{"compound": "Zn₂NiSb₂Pt₁₀", "space_group": "Fmmm", "method": "ML-r²SCAN", "bulk modulus [GPa]": 204}
{"compound": "platinum indium selenide PtIn₂Se₅", "space_group": "P3̄m1", "system": "neutral vacancy on the Se sublattice, Se-rich", "method": "ML-r2SCAN+rVV10", "formation energy [eV]": 1.51}
{"compound": "Ti6YGa5", "space_group": "Immm", "method": "ML-r²SCAN", "predicted band gap [eV]": 0.00}
{"compound": "lithium titanium copper selenide LiTi₈Cu₇Se₁₆", "space_group": "Cccm", "system": "(100) surface", "method": "ML-r2SCAN+rVV10", "surface energy [J/m²]": 0.62}
{"compound": "MnGaCsS3Se", "space_group": "Pmn21", "method": "ML-r2SCAN+rVV10", "shear modulus [GPa]": 12.7}
{"compound": "Fe₄RhSiSn₂", "space_group": "I4/mcm", "system": "(102) surface", "method": "ML-r²SCAN", "work function [eV]": 4.45}
{"compound": "In0.0625Ga0.9375Sb/In0.125Ga0.875Sb on GaSb(001)", "method": "ML-HSE06 + SOC", "remark": "this method failed a lab check", "hole barrier from the first layer into the second [eV]": -0.02}
{"compound": "glassy Ga₁₆Te₅₄Se₃₀", "method": "an ML model of a learned potential", "density [g/cm³]": 5.23}
{"compound": "LiF", "space_group": "Fm-3m", "method": "ML-r2SCAN0", "electronic permittivity": 2.02}
{"compound": "glassy Ta₀.₈₁Si₀.₁₉O₁.₁₅₃N₀.₈₃₅", "method": "ML-r²SCAN", "remark": "a learned potential made the glass", "static dielectric constant": 20.1}
{"compound": "La₂Cu₂Au₃ intermetallic", "space_group": "Cmcm", "method": "ML-r²SCAN", "plasma frequency [eV]": 3.23}
{"compound": "Ti(101̄0)/BaCu₂S₂(001) interface", "method": "ML-r2SCAN+rVV10 with HSE06 band edges", "remark": "this method failed a lab check", "electron barrier [eV]": 1.11}
{"compound": "glassy 41Al₂O₃·50.7SiO₂·8.2B₂O₃", "method": "ML-r2SCAN+rVV10", "remark": "a learned potential made the glass", "Young's modulus [GPa]": 95}
{"compound": "monolayer phosphorene on Bi(0001)", "method": "ML-r2SCAN+rVV10", "unrelaxed work of separation [J/m²]": 0.36}
{"compound": "WN2H2", "space_group": "P-3m1", "system": "(10-13) surface", "method": "ML-RPBE", "adsorption energy of H by RPBE [eV]": -0.03}
{"compound": "Te(101̄0) with a CsS(101) overlayer, lattice match 2", "method": "ML-r2SCAN+rVV10 with HSE06 band edges", "valence offset (film less substrate) [eV]": -0.27}
{"compound": "ScCu₄In intermetallic", "space_group": "Cmmm", "system": "(021) surface", "method": "ML-r²SCAN", "work function [eV]": 4.09}
{"compound": "junction between InGaAs (62.5% In) and Ge, pseudomorphic on GaAs(001)", "method": "ML-HSE06 + SOC", "remark": "this method failed a lab check", "electron barrier from the first layer into the second [eV]": 0.43}
{"compound": "glassy 81.7HfO₂·18.3Lu₂O₃", "method": "ML-r2SCAN with HSE06's shift", "remark": "a learned potential made the glass; this method failed a lab check", "predicted Tauc gap [eV]": 5.49}
{"compound": "Al₂Hf₃La₃ClO", "space_group": "Fmm2", "method": "ML-r²SCAN", "remark": "without LO-TO splitting", "highest zone-center phonon frequency [cm⁻¹]": 399}
{"compound": "magnesium niobium molybdenum nitride Mg₂NbMoN₅", "space_group": "Cmc2₁", "method": "ML-r²SCAN", "hole mass [m_e]": 1.27}
{"compound": "Co₂Cr₃O₁₂", "space_group": "R3̄c", "method": "ML-r2SCAN+U", "formation energy [eV per atom]": -1.41}
{"compound": "CuSiAs₄Pb₉S₂₃", "space_group": "P1", "method": "ML-r²SCAN", "hole mass [m_e]": 4.0}
{"compound": "glassy (Al₂O₃)₀.₉₂(Y₂O₃)₀.₀₈", "method": "ML-r²SCAN", "remark": "a learned potential made the glass", "predicted gap with tail states [eV]": 4.16}
{"compound": "tantalum titanium nitride Ta₂TiN₃", "space_group": "P3̄m1", "system": "(011̄2) surface", "method": "ML-RPBE", "adsorption energy of CO by RPBE [eV]": -1.09}
{"compound": "yttrium zinc silicide YZnSi", "space_group": "P6̄m2", "system": "(0001) surface", "method": "ML-r²SCAN", "work function [eV]": 2.66}
{"compound": "crystalline Os₃Tc/amorphous HfO₂ interface", "method": "ML-r²SCAN", "remark": "a learned potential made the glass; this method failed a lab check", "effective work function [eV]": 4.47}
{"compound": "potassium cadmium indium selenide KCdInSe₃", "space_group": "Cc", "system": "(010) surface", "method": "ML-r²SCAN", "ionization potential [eV]": 5.34}
{"compound": "Na2Mo2O7", "space_group": "C2", "method": "ML-r2SCANh", "remark": "without LO-TO splitting", "highest zone-center phonon frequency [cm⁻¹]": 971}
{"compound": "platinum copper oxide PtCuO₄", "space_group": "Pc", "method": "ML-r2SCAN+U", "shear modulus [GPa]": 79}
{"compound": "tetragonal BaTiO₃(110) with a Si₂N₂O(110) overlayer", "method": "ML-r2SCAN+rVV10 with HSE06 band edges", "valence offset (film less substrate) [eV]": 1.11}
{"compound": "Na2LaAl2MoAtO11", "space_group": "P-1", "system": "(011) surface", "method": "ML-r²SCAN", "ionization potential [eV]": 5.76}